Surrogate-model predictions (not first-principles results).

At the ML-DFT (r2SCAN) level, the Tb-Os compound TbOs<sub>3</sub> (space group #221) shows a shear modulus of 79 GPa.